copper lanthanum niobium oxide CuLa$_{4}$Nb$_{5}$O$_{20}$ in P2/c by ML-r2SCAN => formation energy -3.10 eV per atom